Approximate values from a learned model for real and hypothetical materials (not calculations).

Within ML-HSE06, Zn on the Cu site (Zn_{Cu}) in tetragonal Al3CuAs2Se2 (space group P-4m2, tetragonal) (remark: further charges may be stable) is found to have an Ec − ε(+/0) of 0.0 eV.

Cr on Mg's site in MgHgCd2Se4 (space group I-42m) was studied in ML-r²SCAN+rVV10 with HSE06 band edges (remark: further charges may be stable), where its Ec − ε(+/0) equals 0.8 eV.

Within ML-r²SCAN+rVV10 with HSE06 band edges, the H interstitial (H_{i}) in triclinic phosphorus (space group P-1, triclinic) (remark: further charges may be stable) is found to have an Ec − ε(+/0) of 1.1 eV.

Within ML-HSE06, N on the O site (N_{O}) in rhombohedral Y6TeO12 (space group R-3, rhombohedral) (remark: further charges may be stable) is found to have an Ec − ε(+/0) of 3.6 eV.

Sn on the As site (Sn_{As}) in hexagonal CaAs (space group P-62m, hexagonal) was studied in ML-HSE06 (remark: further charges may be stable), where its Ec − ε(+/0) equals 0.3 eV.

Sr on the Ca site (Sr_{Ca}) in triclinic CaSi7P10 (space group P1, triclinic) was studied in ML-DD-RSH-CAM (remark: further charges may be stable), where its Ec − ε(+/0) equals 1.1 eV.

N on the O site (N_{O}) in tetragonal lutetium niobate (space group I4_1/a, tetragonal) was studied in ML-r²SCAN with HSE06 band edges (remark: further charges may be stable), where its Ec − ε(+/0) equals 3.5 eV.

Er on the Ca site (Er_{Ca}) in orthorhombic PtMg7Ca24O32 (space group Fmmm, orthorhombic) was studied in ML-HSE06 (remark: further charges may be stable; 4f levels left out), where its Ec − ε(+/0) equals 0.7 eV.